{"compound": "BaCa2MoO6", "space_group": "R-3", "method": "ML-DFT (r2SCAN)", "C33 [GPa]": 113}
{"compound": "rubidium sulphide (Rb2S)", "space_group": "I4/mcm", "method": "ML-r²SCAN+rVV10", "cohesive energy [eV atom⁻¹]": 2.72}